Machine-learning estimates, not calculations

Formula & Theory & Remark & Work of separation W_sep [J/m^2] \\
\hline
Cmcm YGe3(010) on Fd-3m ZrMo2(111) & estimated r2SCAN+rVV10 & - & 4.4 \\
Al₅C₃N(0001)/NdOCl(001) & estimated r2SCAN+rVV10 & - & 0.3 \\
Cu₃Al(100)/TiSi₂(111) [Fddd] & estimated r2SCAN+rVV10 & - & 2.5 \\
N-terminated Ti₃AlN(111)/Ru(0001) interface & estimated r2SCAN+rVV10 & this method has passed no lab check, and failed one on pairs that react & 4.5 \\
ZrSi(210)/Cu(111) interface & estimated r2SCAN+rVV10 & this method has passed no lab check, and failed one on pairs that react & 2.8 \\
WSi₂(101)/NdCd(111) & estimated r2SCAN+rVV10 & - & 2.7 \\
VNi₃(101)/Re(0001) & estimated r2SCAN+rVV10 & - & 5.3 \\
V-terminated V₂AlC(0001)/Pt₃Sn(111) interface & estimated r2SCAN+rVV10 & this method has passed no lab check, and failed one on pairs that react & 4.9 \\
P63/mmc V2AlC(0001) on I4/mmm In(101) & estimated r2SCAN+rVV10 & - & 3 \\
Yb(110)/Ni₃P(110) & estimated r2SCAN+rVV10 & - & 2.4 \\
ZnSiAs₂(110)/CuAlSe₂(110) & estimated r2SCAN+rVV10 & - & 1.4 \\
Cu(111)/AgInO₂(01-12) & estimated r2SCAN+rVV10 & this method failed a lab check: work of separation & 1.5 \\
K₃AuO(110)/cubic GeTe(110) & estimated r2SCAN+rVV10 & - & 0.4 \\
As(0001)/TmMg(110) & estimated r2SCAN+rVV10 & - & 2 \\
KH(100)/BeO(11-20) & estimated r2SCAN+rVV10 & - & 0.2 \\
Li(110)/PdGe(101) & estimated r2SCAN+rVV10 & - & 2.2 \\
Fd-3m MgCu2(100) on P-6m2 MoP(10-10) & estimated r2SCAN+rVV10 & - & 2.7 \\
NbSi₂(0001)/ZrB₂(10-11) & estimated r2SCAN+rVV10 & - & 3.5 \\
ZrTe(10-10)/V₂B₃(111) & estimated r2SCAN+rVV10 & - & 1.1 \\
Al-terminated Ti₂AlN(0001)/RuAl(110) interface & estimated r2SCAN+rVV10 & this method has passed no lab check, and failed one on pairs that react & 4.1 \\
TiB(101)/ZrW₂(100) & estimated r2SCAN+rVV10 & - & 5 \\
InSb(110)/SnO₂(110) & estimated r2SCAN+rVV10 & - & 1.1 \\
Ta(100)/triclinic HfZrO₄(110) [baddeleyite (110)] & estimated r2SCAN+rVV10 & this method failed a lab check: work of separation & 2.2 \\
P63/mmc Nb2AlC(0001) on Pm-3m CuAu3(100) & estimated r2SCAN+rVV10 & - & 4.3 \\
Ti₃AlN(110)/Mo₃Al₂C(110) & estimated r2SCAN+rVV10 & - & 4.7 \\
Ca(110)/ScSe(100) & estimated r2SCAN+rVV10 & - & 0.9 \\
Im-3m Mo(110) on P4/mmm CuAu(001) & estimated r2SCAN+rVV10 & - & 4.2 \\
FeF₂(001)/Ga₃PO₇(11-20) & estimated r2SCAN+rVV10 & - & 2.1 \\
Fm-3m K2S(111) on Fm-3m PbTe(111) & estimated r2SCAN+rVV10 & - & 0.5 \\
Im-3m Li(110) on I4/mcm Fe2B(001) & estimated r2SCAN+rVV10 & - & 2.6 \\
MgB₂(10-10)/InPO₄(001) & estimated r2SCAN+rVV10 & this method failed a lab check: work of separation & 2.1 \\
Ti₃Al(10-10)/V₂AlC(0001) & estimated r2SCAN+rVV10 & - & 4.6 \\